Output of a DFT surrogate for materials that may not exist (not simulated directly).

- GaMg3 in Pm-3m, Mg migration by the interstitial mechanism, path: the easiest: ML-r²SCAN on a learned potential's paths migration energy barrier 0.01 eV
- PbS2 in Pbcn, Va_S migration, path: the easiest: ML-r²SCAN on a learned potential's paths migration energy barrier 0.58 eV